Estimated by a model fitted to DFT

Compound & Symmetry & Case & Method & Result \\
\hline
diamond-cubic Ge & Fd-3m & complex of a S_Ge substitution and an oxygen atom at an interstitial site & estimated HSE06 & pair binding energy (S_Ge(+1) + O_i(0) → S_Ge–O_i(+1)) 0.47 eV \\
rutile GeO2 & - & nearest-neighbor pair of interstitial Na and substitutional Cu on the Ge sublattice & surrogate HSE06 & neutral complex dissociation energy 3.81 eV \\
wurtzite AlN & - & interstitial Fe next to interstitial H & ML-estimated HSE06 & fixed-charge binding energy (q = 0) 1.22 eV \\
4H-SiC & P63mc & nearest-neighbour configuration of one Sb atom in place of a host C atom and Al substituting for Si & ML-predicted HSE06 & energy released by the reaction Al_Si(0) + Sb_C(+2) → Al_Si–Sb_C(+2) 1.28 eV \\